Surrogate-model predictions

| crystal | functional | remark | work of separation [J m⁻²] |
|---|---|---|---|
| BaSe(100) with a Nb3Si2(110) overlayer | ML-r2SCAN+rVV10 | this method failed a lab check: work of separation | 1.16 |
| Rb2Se(110) with a CuInS2(110) overlayer | ML-r2SCAN+rVV10 | - | 0.8 |
| Mo2N(100) with a CoAl(110) overlayer | ML-r2SCAN+rVV10 | - | 3.53 |
| InP(110) with an In(101) overlayer | ML-r2SCAN+rVV10 | this method failed a lab check: work of separation | 0.82 |
| La3TaO7(110) with a MgBr2(0001) overlayer | ML-r2SCAN+rVV10 | - | 0.29 |
| P63/mmc Tm(0001) on P63/mmc Ti2GaN(0001) | ML-r2SCAN+rVV10 | - | 3.47 |
| RbSmO2(0001) with a Cd2GeAs4(100) overlayer | ML-r2SCAN+rVV10 | - | 0.44 |
| Ag2ZnSnS4(110) with a Sn2S3(001) overlayer | ML-r2SCAN+rVV10 | - | 0.32 |
| Pm-3m CoAl(110) on Fm-3m MnO(100) | ML-r2SCAN+rVV10 | this method failed a lab check: work of separation | 1.41 |
| LaN(100) with a Sm2O2S(01-11) overlayer | ML-r2SCAN+rVV10 | - | 0.99 |
| P6/mmm LaGa2(10-12) on Pm-3m Ti3AlC(110) | ML-r2SCAN+rVV10 | - | 2.95 |
| Bi2Al4O9(100) with a ThRh3(110) overlayer | ML-r2SCAN+rVV10 | this method failed a lab check: work of separation | 2.66 |
| Zr5Ge3(10-10) with a PtSb(10-10) overlayer | ML-r2SCAN+rVV10 | - | 2.91 |
| ε-GaSe(0001) with a Nb4O5(100) overlayer | ML-r2SCAN+rVV10 | this method failed a lab check: work of separation | 0.72 |
| Fm-3m Ag(100) on Fm-3m PbS(100) | ML-r2SCAN+rVV10 | this method failed a lab check: work of separation | 0.96 |
| Pm-3m HoTl(100) on I-42d CuInS2(110) | ML-r2SCAN+rVV10 | this method failed a lab check: work of separation | 2.5 |
| hexagonal MoS2(0001) with a SrMoO4(001) overlayer | ML-r2SCAN+rVV10 | - | 0.32 |
| Ni(100) with a RuAl(111) overlayer | ML-r2SCAN+rVV10 | - | 4.2 |
| Cmcm NaAlF4(010) on Fm-3m PbS(110) | ML-r2SCAN+rVV10 | - | 0.32 |
| MnO(100) with a ZnTe(110) overlayer | ML-r2SCAN+rVV10 | - | 0.42 |
| Pm-3m VTc(110) on Fd-3m Bi2Ru2O7(110) | ML-r2SCAN+rVV10 | - | 3.79 |
| CuMnAs(100) with a Nb(110) overlayer | ML-r2SCAN+rVV10 | - | 3.3 |
| ZrN(100) with a LaZn(111) overlayer | ML-r2SCAN+rVV10 | - | 1.87 |
| Pnnm InS(101) on Imma MgB7(001) | ML-r2SCAN+rVV10 | - | 2.08 |